formula & method & remark & CBO (second layer − the first layer) [eV] \\
\hline
junction between In$_{x}$Ga$_{1-x}$As (x = 0.625) and GaAs$_{1-x}$Sb$_{x}$ (x = 0.125) on a (001) GaAs$_{0.75}$Sb$_{0.25}$ substrate & ML-HSE06 + SOC & this method failed a lab check & 0.35 \\
junction between In$_{x}$Al$_{1-x}$P (x = 0.5625) and GaAs$_{0.3125}$P$_{0.5}$Sb$_{0.1875}$ on a (001) GaAs$_{0.4375}$P$_{0.5625}$ substrate & ML-HSE06 + SOC & this method failed a lab check & 0.28 \\
junction between GaAs$_{1-x}$Sb$_{x}$ (x = 0.5) and In$_{0.5}$Al$_{0.5}$As$_{0.25}$P$_{0.75}$ on a (001) GaAs substrate & ML-HSE06 + SOC & this method failed a lab check & 0.00 \\
junction between Hg$_{x}$Mg$_{1-x}$S (x = 0.125) and ZnSe on a (001) InP substrate & ML-HSE06 + SOC & this method failed a lab check & -0.08 \\
junction between Hg$_{x}$Zn$_{1-x}$Se (x = 0.125) and Cd$_{x}$Mg$_{1-x}$S (x = 0.25) on a (001) AlAs$_{0.1875}$Sb$_{0.8125}$ substrate & ML-HSE06 + SOC & this method failed a lab check & 0.68 \\
junction between Hg$_{0.25}$Cd$_{0.6875}$Mg$_{0.0625}$Se$_{0.4375}$Te$_{0.5625}$ and In$_{0.25}$Al$_{0.75}$As$_{0.6875}$Sb$_{0.3125}$ on a (001) InAs substrate & ML-HSE06 + SOC & this method failed a lab check & 0.77 \\
junction between Al$_{x}$Ga$_{1-x}$Sb (x = 0.125) and InAs$_{1-x}$P$_{x}$ (x = 0.5625) on a (001) InP substrate & ML-HSE06 + SOC & this method failed a lab check & -0.77 \\
junction between In$_{x}$Al$_{1-x}$As (x = 0.5) and In$_{0.875}$Ga$_{0.125}$As$_{0.1875}$P$_{0.8125}$ on a (001) InAs$_{0.25}$P$_{0.75}$ substrate & ML-HSE06 + SOC & this method failed a lab check & -0.29 \\
junction between Al$_{0.4375}$Ga$_{0.5625}$As$_{0.5}$P$_{0.5}$ and In$_{0.9375}$Al$_{0.0625}$As$_{0.6875}$P$_{0.3125}$ on a (001) AlP substrate & ML-HSE06 + SOC & this method failed a lab check & -0.56 \\
In0.1875Al0.8125P/AlAs on GaAs(110) & ML-HSE06 + SOC & this method failed a lab check & 0.14 \\
junction between In$_{x}$Ga$_{1-x}$As (x = 0.375) and In$_{0.25}$Ga$_{0.75}$As$_{0.375}$P$_{0.625}$ on a (110) InP substrate & ML-HSE06 + SOC & this method failed a lab check & 0.19 \\
junction between GaP and AlAs on a (001) AlAs$_{0.625}$P$_{0.375}$ substrate & ML-HSE06 + SOC & this method failed a lab check & -0.07 \\